compound & space group & theory & remark & result \\
\hline
FeMo2O8Rb & P-3m1 & ML-r²SCAN+U & without LO-TO splitting & highest zone-center phonon frequency 1002 cm⁻¹ \\
ordered Ba0.5Sr0.5Ga2O4 & Imm2 & ML-r2SCAN & - & hole mass 5.5 m_e \\